Neural-network predictions

Calculations on a N atom occupying an O lattice site (NO) in MgMoTeO₆ (#18) with ML-r2SCAN+rVV10 with HSE06 band edges (remark: further charges may be stable) yield an acceptor level (0/−) above Ev of 1.35 eV.
With ML-r2SCAN with HSE06 band edges, we obtain for a Cu-site vacancy (VCu) in CeCuSe₂ (#12) (remark: further charges may be stable) an acceptor level (0/−) above Ev of 0.18 eV.
Calculations on F on O's site in Ba2In2O5 (P21/c) with ML-DFT-HSE06 (remark: further charges may be stable) yield an acceptor level (0/−) above Ev of 2.79 eV.
With ML-DFT-HSE06, we obtain for an Ag-site vacancy (VAg) in Ag₂Al₂TeS₃ (#5) (remark: further charges may be stable) an acceptor level (0/−) above Ev of 0.28 eV.
With ML-r2SCAN with HSE06 band edges, we obtain for Er on Zr's site in K2ZrSi3O9 (P63/m) (remark: further charges may be stable; 4f levels left out) an acceptor level (0/−) above Ev of 1.77 eV.
With ML-DFT-HSE06, we obtain for a Mn atom occupying a vanadium lattice site (Mn_V) in VWO₄ (#109) (remark: further charges may be stable) an acceptor level (0/−) above Ev of 1.03 eV.
Calculations on antisite Hg on the Se sublattice (HgSe) in Zn₂HgSe₃ (#9) with ML-DD-RSH-CAM (remark: further charges may be stable) yield an acceptor level (0/−) above Ev of 1.96 eV.
Calculations on a Mg atom occupying a La lattice site (MgLa) in SrLa₂Al₂O₇ (#139) with ML-r2SCAN with HSE06 band edges (remark: further charges may be stable) yield an acceptor level (0/−) above Ev of 0.79 eV.